A fitted model's guesses for known or invented materials.

Crystal	Symmetry	Functional	Remark	Highest zone-center phonon [cm⁻¹]
La2FeP2Se6O	C2/c	ML-r2SCAN meta-GGA	without LO-TO splitting	663